# ML estimates (not calculations)

## amorphous Sc0.65Si0.31La0.04Ox
ML-r2SCAN results
remark: a learned potential made the glass
predicted gap with tail states: 4.25 eV

## amorphous Te0.76Ge0.24
ML-r2SCAN+D3 results
remark: a learned potential made the glass
predicted gap without tail states: 0.92 eV

## amorphous S0.63Sb0.17Si0.14Se0.06
ML-r2SCAN+D3 results
remark: a learned potential made the glass
predicted gap without tail states: 2.06 eV

## amorphous Te0.63As0.26Sb0.11
ML-HSE06 results
remark: a learned potential made the glass
predicted gap without tail states: 1.24 eV

## amorphous Si55Ta34Al11 oxynitride with 38% N
ML-r2SCAN results
remark: a learned potential made the glass
predicted gap with tail states: 2.47 eV

## amorphous silicon lanthanum tantalum oxynitride (Si0.64La0.23Ta0.13O1.209N0.494)
ML-r2SCAN results
remark: a learned potential made the glass
predicted gap with tail states: 2.94 eV

## amorphous Si0.39Te0.32Se0.29
ML-HSE06 results
remark: a learned potential made the glass
predicted gap without tail states: 2.18 eV

## amorphous Mg oxynitride with 35% N
ML-r2SCAN results
remark: a learned potential made the glass
predicted gap with tail states: 2.01 eV

## amorphous Se35Y23Mg21Ti21 oxide
ML-HSE06 results
remark: a learned potential made the glass
predicted gap with tail states: 4.36 eV

## amorphous As20Ga15Te65
ML-r2SCAN+D3 results
remark: a learned potential made the glass
predicted gap without tail states: 0.99 eV

## amorphous As34Si6Te34Se26
ML-r2SCAN+D3 results
remark: a learned potential made the glass
predicted gap without tail states: 1.30 eV

## amorphous Se0.83Si0.09In0.08
ML-HSE06 results
remark: a learned potential made the glass
predicted gap without tail states: 2.08 eV

## amorphous Si0.76Zn0.24Ox
ML-r2SCAN results
remark: a learned potential made the glass
predicted gap with tail states: 3.98 eV

## amorphous Si0.46La0.46Ti0.08Ox
ML-HSE06 results
remark: a learned potential made the glass
predicted gap with tail states: 5.09 eV

## amorphous Se0.37As0.31Te0.26Ge0.06
ML-HSE06 results
remark: a learned potential made the glass
predicted gap without tail states: 1.80 eV

## amorphous silicon tantalum lanthanum oxynitride (Si0.5Ta0.31La0.19O1.03N0.687)
ML-r2SCAN results
remark: a learned potential made the glass
predicted gap with tail states: 2.67 eV